Compound  Functional  Result
Si/Si0.8125Ge0.0625Sn0.125 heterostructure on Si(110)  ML-HSE06 + SOC  predicted band gap of Si0.8125Ge0.0625Sn0.125 0.428 eV
GaN/Cd0.0625Zn0.9375O heterostructure on GaN(10−10)  ML-HSE06 + SOC  predicted band gap of Cd0.0625Zn0.9375O 2.38 eV
InAs0.5Sb0.5/CdSe heterostructure on MgSe(110)  ML-HSE06 + SOC  predicted band gap of CdSe 1.37 eV
Hg0.3125Zn0.6875Se/InP on InP(001)  ML-HSE06 + SOC  predicted band gap of InP 1.40 eV
InP/In0.125Ga0.875As0.1875Sb0.8125 heterostructure on In0.25Al0.75Sb(001)  ML-HSE06 + SOC  predicted band gap of In0.125Ga0.875As0.1875Sb0.8125 0.213 eV
InAs0.1875P0.8125/AlAs0.75P0.25 heterostructure on InP(001)  ML-HSE06 + SOC  predicted band gap of AlAs0.75P0.25 1.57 eV
ZnS0.375Te0.625/In0.25Al0.75Sb heterostructure on GaSb(001)  ML-HSE06 + SOC  predicted band gap of In0.25Al0.75Sb 1.26 eV
InAs0.9375Sb0.0625/In0.625Al0.375As heterostructure on AlAs0.75Sb0.25(001)  ML-HSE06 + SOC  predicted band gap of In0.625Al0.375As 1.18 eV
In0.1875Al0.5Ga0.3125Sb/In0.1875Al0.8125As0.8125Sb0.1875 heterostructure on In0.6875Ga0.3125As(001)  ML-HSE06 + SOC  predicted band gap of In0.1875Al0.8125As0.8125Sb0.1875 1.58 eV
Zn0.5Cd0.5S/InAs0.125P0.875 heterostructure on GaAs(110)  ML-HSE06 + SOC  predicted band gap of InAs0.125P0.875 1.22 eV
In0.6875Al0.3125As/CdS0.6875Se0.3125 heterostructure on AlSb(001)  ML-HSE06 + SOC  predicted band gap of CdS0.6875Se0.3125 1.53 eV
Al0.75Ga0.25Sb/In0.5Al0.5As0.5Sb0.5 heterostructure on InP(110)  ML-HSE06 + SOC  predicted band gap of In0.5Al0.5As0.5Sb0.5 1.02 eV